A fitted model's guesses for possibly hypothetical materials

Formula & Symmetry & System & Method & Lattice thermal conductivity κ$_{pure}$ of isotopically pure material [W/m-K] \\
\hline
Zn6H4ClO4F9 & P21/c & at 300 K & ML-DFT (r2SCAN) & 2.21 \\